Machine-learning estimates for known or invented materials (not calculations):

When monoclinic Rb5In5Fe10Te8Se12 (space group No. 8) is calculated with ML-r2SCAN, the shear modulus is 9.4 GPa. We ran ML-r2SCAN+rVV10 on trigonal Ga4Ir2O9 (space group No. 165) and found that its shear modulus is 91 GPa. We ran ML-r2SCAN+rVV10 on AgCaSn3GeAs4 (space group R-3m) and found that its shear modulus is 31.9 GPa. We ran ML-r2SCAN on triclinic CaCoOsO6 (space group No. 1) and found that its shear modulus is 41.9 GPa. We ran ML-r2SCAN on tetragonal Ag2Cu2MoSF2 (space group No. 99) and found that its shear modulus is 26.3 GPa. We ran ML-r2SCAN on tetragonal Fe2PtAl2 (space group No. 139) and found that its shear modulus is 73 GPa. When hexagonal KPt3Tl2 (space group No. 191) is calculated with ML-r2SCAN, the shear modulus is 42.6 GPa. When NiInOS (space group C2/m) is calculated with ML-r2SCAN, the shear modulus is 31.6 GPa. We ran ML-r2SCAN on BaCoSb2 (space group R-3m) and found that its shear modulus is 27.1 GPa. We ran ML-r2SCAN on orthorhombic Ca3MgIn (space group No. 63) and found that its shear modulus is 18.2 GPa. We ran ML-PBEsol on tetragonal ErMn3B (space group No. 99) and found that its shear modulus is 71 GPa. We ran ML-r2SCAN on trigonal Zr6B2Ru6Au (space group No. 164) and found that its shear modulus is 92 GPa.